Estimates from a network trained on simulations for known or invented materials (not simulated directly)

ML-r2SCAN run on Sr8Ti15V3Zn2Ni12 [P4/m, No. 83] finished: ωp = 1.63 eV
ML-r2SCAN run on BaLa3Mg3Al9Pt [Pnma, No. 62] finished: ωp = 2.05 eV
ML-r2SCAN run on Ca4RhAu [C2/c, No. 15] finished: ωp = 2.69 eV
ML-r2SCAN run on Hf6FeRh5 [Cmmm, No. 65] finished: ωp = 4.67 eV
ML-r2SCAN run on Ba8Pd5Ag [I-4] finished: ωp = 1.91 eV
ML-r²SCAN+rVV10 run on La24Y2SnSb10Te12N3 [P-4m2] finished: ωp = 2.00 eV
ML-r2SCAN run on YSbTi3 [I4mm] finished: ωp = 2.09 eV
ML-r2SCAN run on La5Y2Mg [Fmm2, No. 42] finished: ωp = 2.16 eV
ML-r2SCAN run on VFeCoZn [F-43m, No. 216] finished: ωp = 2.53 eV
ML-r2SCAN run on RhCu4Ga [C2/c, No. 15] finished: ωp = 4.73 eV
ML-r2SCAN run on EuPt2Si2 [I4/mmm, No. 139] finished: ωp = 4.00 eV
ML-r2SCAN run on MgRu2Sb [Fm-3m] finished: r2SCAN plasma frequency = 5.82 eV
ML-r2SCAN run on NbNi4Rh [Cm, No. 8] finished: ωp = 3.03 eV
ML-r2SCAN run on Sc2FeZnC [P4/mmm, No. 123] finished: ωp = 2.61 eV
ML-r2SCAN run on Zr3NbCo7Te7N4 [F-43m, No. 216] finished: ωp = 0.72 eV
ML-r2SCAN run on CoOs2Ir [I4/mmm, No. 139] finished: ωp = 5.46 eV
ML-r²SCAN+rVV10, from the Fermi surface run on ordered HgSe0.5S0.5 [P63/mmc, No. 194] finished: mean free-carrier plasma frequency ωpl = 0.69 eV
ML-r2SCAN run on Hf4CAs2N [P-3m1] finished: ωp = 3.84 eV
ML-r2SCAN run on SrLa3MgPd2Pt2 [R3m, No. 160] finished: ωp = 2.72 eV
ML-r2SCAN run on CaIrPdIn2 [P4/nmm, No. 129] finished: ωp = 4.33 eV
ML-r²SCAN+rVV10 run on Sr2BiAsPt [Immm] finished: ωp = 3.60 eV
ML-r2SCAN run on MgIr6Pt2Rh4Au2 [P-3m1, No. 164] finished: ωp = 5.54 eV
ML-r2SCAN run on Ba13Ca2 [P-1, No. 2] finished: ωp = 1.17 eV
ML-r2SCAN run on Sr6ScMnSi5Ni4 [I-4m2, No. 119] finished: ωp = 2.16 eV